Wherever a method is named below, the value is a machine-learned estimate of what it would give, not a calculation or measurement. Some random noise has been added.

For reference, the surrogate hybrid DFT (HSE06) binding energy for neutral defects (energy cost of separating the pair) for a nearest-neighbor Al$_{\mathrm{i}}$–Na$_{\mathrm{Si}}$ pair in zirconium(IV) silicate (ZrSiO$_4$) (#141) is 9.68 eV.
What does surrogate hybrid DFT (HSE06) give for the complex binding energy (sum of the two neutral formation energies minus that of the neutral pair) of the defect formed when the Mo vacancy captures the titanium adatom in ML MoTe2? 4.0 eV.
What does surrogate hybrid DFT (HSE06) give for the binding energy of the complex (neutral defects, energy cost of separating the pair) of Cd_Si–Li_Si in sinoite (Si2N2O)? about 2.2 eV.
With the surrogate hybrid DFT (HSE06) functional, the binding energy (cost of moving the two defects far apart, all species neutral) for a defect pair in ML MoS2 with a single selenium atom replacing S next to an adsorbed platinum atom works out to 0.3 eV.
Applied to Bi on Ga's site next to interstitial Hf in zinc-blende GaSb (F-43m), surrogate hybrid DFT (HSE06) gives the binding energy (positive if they attract) (between neutral defects) as about 1.0 eV.
The surrogate hybrid DFT (HSE06) data give the defect-defect binding energy for an adsorbed nickel atom and arsenic substituting for Se on neighbouring sites in ML WSe2 (remark: all defects neutral) as 1.84 eV.
The surrogate hybrid DFT (HSE06) result for the binding energy (positive if they attract) (between neutral defects) of S on P's site next to interstitial O in zinc-blende GaP (F-43m) is about 1.1 eV.
